Output of a DFT surrogate for real and hypothetical materials:

Q: What does ML-DFT-r2SCAN give for Sn2TiO6 (Pnn2)?
A: The shear modulus of elasticity is 97 GPa.

Q: What does ML-DFT-PBEsol give for Li3TcH6 (Pnnm)?
A: The shear modulus of elasticity is 30 GPa.

Task: estimate the ML-DFT-r2SCAN result for Au3B12Cl3H12Pu3Ru (R-3m).
Answer: shear modulus of elasticity 23 GPa

Q: What does ML-DFT-r2SCAN give for AsCd2O6Tm (Cmc21)?
A: The shear modulus of elasticity is 36 GPa.

Task: estimate the ML-r²SCAN+rVV10 result for AgRbS (Cmcm).
Answer: shear modulus of elasticity 8 GPa

Task: estimate the ML-DFT-r2SCAN result for MoO48W7Zn24 (P1).
Answer: shear modulus of elasticity 48 GPa

Q: What does ML-DFT-r2SCAN give for BiRuZr (Pnma)?
A: The shear modulus of elasticity is 37 GPa.

Task: estimate the ML-r²SCAN+rVV10 result for Mn5Cr3P6S8O18 (R3).
Answer: shear modulus of elasticity 23 GPa

Q: What does ML-DFT-r2SCAN give for Mg3MoPd2Sr2Zn (P-4m2)?
A: The shear modulus of elasticity is 21 GPa.

Q: What does ML-DFT-r2SCAN give for GaBiPO5 (C2/m)?
A: The shear modulus of elasticity is 41 GPa.

Task: estimate the ML-DFT-r2SCAN result for N4TiZr2 (Pbam).
Answer: shear modulus of elasticity 131 GPa

Task: estimate the ML-r²SCAN+rVV10 result for AcKSeTe (R3m).
Answer: shear modulus of elasticity 18 GPa

Q: What does ML-DFT-r2SCAN give for CuLa2P4Pd3 (P-4m2)?
A: The shear modulus of elasticity is 49 GPa.

Task: estimate the ML-r²SCAN+rVV10 result for Br10Mn2SSnZr (P-1).
Answer: shear modulus of elasticity 9 GPa

Q: What does ML-r²SCAN+rVV10 give for O11Ru2Ti3 (P-43m)?
A: The shear modulus of elasticity is 72 GPa.

Task: estimate the ML-DFT-r2SCAN result for Cu2LiS4Ta (P-42m).
Answer: shear modulus of elasticity 16 GPa